A fitted model's guesses for possibly hypothetical materials

Sr3RhSn3 in C2/m by ML-r2SCAN+rVV10 => estimated energy band gap 0.0 eV
a-Al0.58Nb0.27P0.1Pb0.05Ox by ML-r2SCAN+rVV10 (remark: a learned potential made the glass) => tensile modulus 99 GPa
amorphous Ta58Al28Si14 oxide by ML-r²SCAN (remark: a learned potential made the glass) => form. energy -3.0 eV/atom
monolayer MoS2/Co(0001) interface by ML-r2SCAN+rVV10 => unrelaxed W_sep 1.3 J m⁻²
(101)-oriented Fe2Al2MgY surface in No. 1 by ML-r²SCAN => γ_surf 1.4 J m⁻²
Cr2YAgO8 in No. 119, Ag vacancy (V_Ag) diffusion, ion charge: 1, path: the easiest by ML-HSE06 on a learned potential's paths => E_mig 1.5 eV
(211)-oriented NbTi2Si2 surface in No. 127 by ML-r²SCAN => WF 4.1 eV
Pd3Sn(100) [Pm-3m]/Rb2Te(110) [Fm-3m] contact by ML-r2SCAN+rVV10 with HSE06 band edges (remark: this method failed a lab check) => electron injection barrier 0.7 eV
YGa2/CdTe(110) metal-semiconductor junction by ML-r2SCAN with HSE06 band edges (remark: this method failed a lab check) => electron injection barrier 0.0 eV
Pt18Co8FeMn9 in No. 12 by ML-GGA-PBEsol => estimated energy band gap 0.0 eV
amorphous Hf0.9P0.1O1.95 on 4H-SiC by ML-r2SCAN with hybrid band edges (remark: a learned potential made the glass; this method failed a lab check) => electron tunneling barrier 1.2 eV
MoV7Ca12O32 in No. 1 by ML-PBE0 => enthalpy of formation -2.9 eV/atom
junction between MgZnO (Mg content 25%) and AlGaN (Al content 12.5%) (substrate: GaN(0001)) by ML-HSE06 with spin–orbit coupling (remark: this method failed a lab check) => VBM of Mg0.25Zn0.75O relative to Al0.125Ga0.875N 0.0 eV
RbPO3 in No. 14 by ML-r²SCAN => estimated energy band gap 5.8 eV
Nb2Ge14Ir21Pt3 in No. 12 by ML-r2SCAN+rVV10 => rigidity modulus 92 GPa
GeTe in No. 160, Ga_Ge by ML-r2SCAN+rVV10 with HSE06 band edges (remark: further charges may be stable) => (-1/0) charge transition level above the VBM 0.1 eV
a-Y0.5Al0.43Ta0.07Ox by ML-r²SCAN (remark: a learned potential made the glass) => estimated E_g (with band tails) 4.2 eV
Ga2CuPt3 in No. 191 by ML-r²SCAN => rigidity modulus 71 GPa
P4/nmm PbBrF(001) on P-4m2 Ga2AsP(100) [zincblende (110)] by ML-r2SCAN+rVV10 (remark: this method failed a lab check) => work of separation W_sep 0.3 J m⁻²
LaSe/GaN(0001) metal-semiconductor junction by ML-r2SCAN with HSE06 band edges (remark: this method failed a lab check) => electron injection barrier 0.2 eV
BP in No. 194 by ML-HSE => estimated energy band gap 0.9 eV
MnBiS2Cl in No. 62 by ML-r²SCAN => electronic contribution to the dielectric constant 7.5
BiAl0.5Sc0.5O3/LaAlO3 on BiGa0.75Sc0.25O3(001) by an ML model of a dielectric-dependent hybrid with spin–orbit coupling (remark: this method failed a lab check) => CBM of LaAlO3 relative to BiAl0.5Sc0.5O3 1.3 eV
CsF(110) [Fm-3m]/CdSe(110) [F-43m] interface, lattice match 3 by ML-r2SCAN+rVV10 with HSE06 band edges => VBM of CsF relative to CdSe -2.9 eV
monolayer SnSe/Re(0001) interface by ML-r2SCAN+rVV10 => unrelaxed W_sep 2.7 J m⁻²
C8H14N2O5 in No. 9 by ML-r2SCAN+rVV10 => incompressibility 19 GPa
monolayer Bi2Se3/Co(0001) interface by ML-r2SCAN+rVV10 with HSE06 band edges (remark: this method failed a lab check) => electron injection barrier -0.8 eV
amorphous Mo57P40Y3 oxide by ML-r2SCAN+rVV10 (remark: a learned potential made the glass) => energy of formation from the elements -2.3 eV/atom
AlSbSe4 in No. 12, neutral V_Al, Al-rich by ML-r²SCAN => defect formation enthalpy ΔH_f 3.9 eV
amorphous SiO2/HfO2 stack with an oxide layer whose cations are 50% tungsten and 50% strontium by ML-r²SCAN (remark: a learned potential made the glass; this method failed a lab check; the HfO2 is largely crystalline) => gate threshold voltage shift -0.67 V
RbGeSb4 in No. 62 by ML-r2SCAN+rVV10 => enthalpy of formation -0.2 eV/atom
LaSi3N5 in No. 15, Mg_La by ML-HSE (remark: further charges may be stable) => (-1/0) charge transition level above the VBM 0.6 eV